At the ML-r²SCAN+rVV10 level, SnSe$_{2}$ monolayer/In(001) shows a rigid work of separation of 1.26 J m⁻².

According to ML-r²SCAN with HSE06 band edges, the AuCu$_{3}$/InGaP$_{2}$(001) metal-semiconductor junction (remark: this method failed a lab check) has a Schottky barrier height for electrons of 0.92 eV.

At the ML-r²SCAN level, amorphous B54N46 oxide (remark: a learned potential made the glass) shows a total dielectric constant (electronic + ionic) of 5.34.

At the ML-r²SCAN level, Ca$_{4}$YMg$_{3}$Al$_{3}$Zn$_{8}$In (P$\bar{6}$m2) shows an ω$_{p}$ of 3.90 eV.

According to ML-r²SCAN with HSE06 band edges, F$_\text{O}$ in Lu(TeO$_{3}$)F (P2$_{1}$/m) (remark: further charges may be stable) has an acceptor ionization energy (0/-1) of 3.11 eV.

According to ML-r²SCAN, Ba$_{2}$RhO$_{6}$ (Fm$\bar{3}$m) has a bulk modulus B$_{0}$ of 66 GPa.

According to ML-r²SCAN, YVOsPdSb$_{2}$(100) surface (Pmn2$_{1}$) has a surface energy γ of 1.36 J m⁻².

According to ML-r²SCAN, Zn$_{6}$LaO$_{8}$(100) surface (Immm) has a surface energy γ of 0.78 J m⁻².

At the ML-HSE level, B$_\text{S}$ in Er$_{2}$MgS$_{4}$ (Fd$\bar{3}$m) (remark: further charges may be stable; 4f levels left out) shows a (+1/0) level relative to the valence band maximum of 1.45 eV.

According to an ML model of a dielectric-dependent hybrid + SOC, the Ba$_{x}$Sr$_{1-x}$TiO$_{3}$ (x = 0.5)/KTaO$_{3}$ interface, strained to BaTiO$_{3}$ (001) (remark: this method failed a lab check) has a conduction band offset ΔE$_{c}$ (positive if lower in Ba$_{0.5}$Sr$_{0.5}$TiO$_{3}$) of 0.11 eV.

According to ML-r²SCAN+rVV10, amorphous Zr–Ga–Se (38 at.% Zr, 16 at.% Ga and 46 at.% Se) (remark: a learned potential made the glass) has a Young's modulus of 67 GPa.

At the ML-r²SCAN with HSE06's shift level, amorphous hafnium lutetium oxide (Lu/(Hf+Lu) = 0.22) (remark: a learned potential made the glass; this method failed a lab check) shows a predicted Tauc gap energy E$_{T}$ of 5.48 eV.